Machine-learning estimates, not calculations

{"compound": "monoclinic HfO2", "space_group": "P21/c", "system": "As on O's site next to Sc on Hf's site", "method": "ML-HSE06", "remark": "shallow levels aren't counted", "E_c − ε(2-/0) [eV]": 2.91}